crystal & symmetry & case & method & result \\
\hline
B8Mn9Na6Os6 & I4_1/amd & (112) surface & ML-r2SCAN & work function Φ 3.21 eV \\
SeY2 & P4/nmm & - & ML-r²SCAN+rVV10 & formation energy -1.35 eV/atom \\
As4Hg3I2O12 & P-1 & (21-1) surface & ML-r2SCAN & specific surface energy 0.25 J/m² \\
HfMnNaS4 & Cm & - & ML-r2SCAN & G-modulus 20.3 GPa \\